P2Se3 in P2_1/c, point defect Zn_P, in the growth that favours it most | ML-r2SCAN+rVV10 with HSE06 band edges (remark: further charges may be stable) | midgap formation energy 0.9 eV
Al2GeTe in I-42d, Sb on Te's site | an ML model of the study of a defect (r2SCAN, against HSE06's band edges) (remark: further charges may be stable) | E_form (mid-gap Fermi level, growth conditions favoring the defect) 0.2 eV
Sn7TiO16 in Immm, point defect Pt_Sn | an ML model of the study of a defect (r2SCAN, against HSE06's band edges) (remark: further charges may be stable) | E_form (mid-gap Fermi level, growth conditions favoring the defect) 0.3 eV
NbAgRb2S4 in Fddd, point defect Rb_Ag, in the growth that favours it most | ML-r2SCAN+rVV10 with HSE06 band edges (remark: further charges may be stable) | midgap formation energy 1.8 eV
Be16S17 in C2, point defect H_i | an ML model of the study of a defect (r2SCAN, against HSE06's band edges, with one trapped carrier's self-interaction removed) (remark: further charges may be stable) | E_form (mid-gap Fermi level, growth conditions favoring the defect) 2.1 eV
Eu2SiS4 in P2_1/m, point defect N_S, in the growth that favours it most | ML-r2SCAN+rVV10 with HSE06 band edges (remark: further charges may be stable) | midgap formation energy 1.8 eV
K2CsSb in Fm-3m, point defect Mg_K, in the growth that favours it most | ML-r2SCAN+rVV10 with HSE06 band edges (remark: further charges may be stable) | midgap formation energy 0.7 eV
PrNaTe2 in Fd-3m, point defect Cl_Te, in the growth that favours it most | ML-r2SCAN+rVV10 with HSE06 band edges (remark: further charges may be stable) | midgap formation energy -0.2 eV
Nb5O12F in Pmma, V on Nb's site | an ML model of the study of a defect (r2SCAN, against HSE06's band edges, with one trapped carrier's self-interaction removed) (remark: further charges may be stable) | E_form (mid-gap Fermi level, growth conditions favoring the defect) 0.3 eV
Au2CsF7 in C2/c, point defect O_F, in the growth that favours it most | ML-r2SCAN with HSE06 band edges (remark: further charges may be stable) | midgap formation energy 1.7 eV
Cd3P2O8 in P2_1/c, point defect O_i, in the growth that favours it most | ML-r2SCAN with HSE06 band edges (remark: further charges may be stable) | midgap formation energy 2.8 eV
GaAl3N4 in Cm, interstitial H, in the growth that favours it most | ML-r2SCAN with HSE06 band edges (remark: further charges may be stable) | midgap formation energy 2.3 eV
Ru2SeS3 in P21, P on S's site | an ML model of the study of a defect (r2SCAN, against HSE06's band edges) (remark: further charges may be stable) | E_form (mid-gap Fermi level, growth conditions favoring the defect) 1.0 eV
ZnCdSi2P4 in I-4, point defect Cu_i | an ML model of the study of a defect (r2SCAN, against HSE06's band edges) (remark: further charges may be stable) | E_form (mid-gap Fermi level, growth conditions favoring the defect) 1.3 eV
Al3Ca3SbSi2O14 in P321, point defect Pd_i | an ML model of the study of a defect (r2SCAN, against HSE06's band edges) (remark: further charges may be stable) | E_form (mid-gap Fermi level, growth conditions favoring the defect) 3.5 eV
HfGeO4 in P2_12_12, point defect H_i | an ML model of the study of a defect (r2SCAN, against HSE06's band edges, with one trapped carrier's self-interaction removed) (remark: further charges may be stable) | E_form (mid-gap Fermi level, growth conditions favoring the defect) 0.4 eV